However they are worded, all statements below give machine-learned estimates of the named method's results, not calculations or measurements. Some random noise has been added.

For a system consisting of the complex formed when an interstitial Zr atom joins a complex of one vacancy and two In on adjoining lattice sites in Ge (Fd-3m), the surrogate HSE06 interstitial trapping energy (energy before capture minus energy after, neutral charge states throughout) is 1.5 eV.
System: Ti on Ge(001) with As on a host lattice site at the interface (remark: an idealized interface); functional: surrogate r2SCAN; segregation energy (energy change on moving the dopant from inside the semiconductor to its most stable interface site): -2.1 eV.
Surrogate r2SCAN predicts the work of adhesion (energy per area to part the interface into relaxed surfaces, leaving the impurity where the energy is lower) for Au(001) deposited over 3.9e14 atoms/cm² of C on rutile-type ZnF2(110) (remark: not checked against measurements) to be about 0.08 J/m2.
The surrogate HSE06 pair binding energy (energy of the isolated neutral defects minus that of the neutral pair) for Ca at a site normally held by Ti paired with the Nb interstitial at nearest-neighbour distance in TiO2 (I41/amd) is 4.5 eV.
With the surrogate HSE06 functional, the neutral-state binding energy for the Ti interstitial in the first coordination shell of an extra Cl atom between lattice sites in hexagonal La2O3 works out to about 4.7 eV.
The surrogate r2SCAN data give the best-site segregation energy for a substitutional Zn atom placed at the Ta5Si3 (relaxed from COD 1528331)-on-SiGe(001) interface (remark: an idealized interface) as -1.3 eV.
For the Bi-on-B substitution with Mn at an interstitial site as its nearest neighbour in zinc-blende BAs, the pair binding energy (neutral charge states, negative if unbound) at the surrogate HSE06 level of theory is 0.40 eV.
Turning to Ru(0001) on IrSi(011) (MnP structure) with 8.3 atoms/nm² of F between them (remark: this method has passed no lab check, and failed one on pairs that react), the surrogate r2SCAN+rVV10 relaxed interfacial work of separation amounts to about 0.3 J/m².
As for Ba(110)/β-NaFeO2-type MgSiN2(100) with H impurities at 6.2e14 cm⁻² between film and substrate (remark: not checked against measurements), the relaxed separation work (lower of the values for leaving the impurity on the film or on the substrate) with surrogate r2SCAN comes out at 1.4 J/m2.
[surrogate HSE06] The trapping energy (energy released when the neutral cluster binds one more neutral interstitial) for interstitial Cu attached to a vacant site bordered by three Al in substitutional positions in Si (Fd-3m) is 2.3 eV.
Entry for the V (bcc)/SiGe(110) interface with Te at a site normally held by Si (remark: an idealized interface): surrogate r2SCAN best-site segregation energy (interface minus semiconductor interior) = -1.9 eV.
The surrogate r2SCAN data give the relaxed work of separation for a layer of Ir(111) on a substrate of Pt-ended delafossite-type PtCoO2(0001) with 10.4 Al atoms per square nanometre sandwiched between them (remark: not checked against measurements) as 4.6 J/m2.
Checked the surrogate r2SCAN dopant segregation energy (best interface site relative to the semiconductor interior, negative if the interface is preferred) for one Zn atom in place of a host Si atom placed at the Pt2Ga3-on-Si(111) interface (remark: an idealized interface) and got -2.3 eV.
Checked the surrogate r2SCAN segregation energy (final minus initial energy as the dopant leaves the semiconductor interior for the best interface site) for Zr at an interstitial site at the interface of Si(001) with an overlayer of Cd (remark: an idealized interface) and got -1.5 eV.
